1. K3Na3Bi2 (P4/nmm): ML-DFT (r2SCAN) (remark: without LO-TO splitting) ω_max(Γ) 174 cm^-1
2. BiSe2 in bilayer form: ML-r2SCAN+rVV10 (remark: this method failed a lab check) interlayer separation energy 0.338 J/m2
3. In2Ni17 (R-3m), (01-18) surface: ML-DFT (r2SCAN) surface energy 1.92 J/m2
4. Ir9Ti (C2/m, monoclinic): ML-DFT (r2SCAN) formation energy per atom -0.30 eV per atom
5. Au10BaSb (Pmmm, orthorhombic): ML-DFT (r2SCAN) plasma frequency 4.21 eV
6. MgNaBTe3 (Cc, monoclinic): ML-DFT (r2SCAN) ion-clamped dielectric constant (r²SCAN) 5.38
7. InP (111)A [F-43m] covered by Th2N2Te (103) [I4/mmm], coincidence cell 2: ML-r2SCAN+rVV10 with HSE06 band edges valence-band edge of Th2N2Te above that of InP -0.03 eV
8. Al10Pd2Ba (Fmmm, orthorhombic): ML-DFT (r2SCAN) G-modulus 46.4 GPa
9. amorphous Ti72Ta18La10 oxide: ML-r2SCAN+rVV10 (remark: a learned potential made the glass) formation energy per atom -3.32 eV per atom
10. AlN (0001) contacted by PdGa: ML-r2SCAN with HSE06 band edges (remark: this method failed a lab check) n-type barrier height 2.68 eV
11. film of LaRh (010) [Cmcm] on LiTaO3 (11-20) [R3c]: ML-r2SCAN+rVV10 (remark: this method failed a lab check) work of interfacial separation 1.46 J/m2
12. Ta2Nd2O7Cl2 (C2/m, monoclinic): ML-DFT (r2SCAN) K0 135 GPa
13. monolayer GeS on Cd(10-10): ML-r2SCAN+rVV10 with HSE06 band edges (remark: this method failed a lab check) n-type barrier height 0.84 eV
14. β-AlGaO3/β-Al0.5In0.25Ga1.25O3 heterostructure on a (010) β-Al0.5Ga1.5O3 substrate: an ML model of a dielectric-dependent hybrid+SOC (remark: this method failed a lab check) valence-band edge of β-AlGaO3 above that of β-Al0.5In0.25Ga1.25O3 -0.13 eV
15. K3Ce2NpS6 (C2/m): ML-DFT (r2SCAN) average electron effective mass 1.00 mₑ
16. non-crystalline 59.2SiO2-21.8B2O3-19Al2O3 (mol%): ML-DFT (r2SCAN) (remark: a learned potential made the glass) static dielectric constant 4.41